Machine-learning estimates (not simulated directly)

With ML-DFT-r2SCAN, we obtain for FeCo$_{2}$Si on AlGaN$_{2}$(000-1) an interfacial energy σ of 3.0 J m-2.